Machine-learning estimates for known or invented materials (not calculations)

* Lu3Cu2Al7 (R-3m): ML-r²SCAN plasma frequency 4.12 eV